Estimates, from a fitted model

For each compound: ML-estimated enthalpy of formation [eV/atom]; ML-estimated Young's modulus [GPa]; ML-estimated atomic volume [Å³ per atom]
Nd3Cd3Sb5 is -0.77, 71, 28.4
CoAu is 0.10, 145, 14.13
Si2Pd is -0.33, 129, 15.36
Hg3O8 is -0.02, 33.6, 15.29
InHg4As1.74Br4.26 is -0.51, 25.6, 29.3
nickel dioxide (NiO2) is -0.77, 136, 9.76
NaH3SeO5 is -1.17, 33.1, 11.57
Zr2GeRh3 is -0.90, 225, 16.10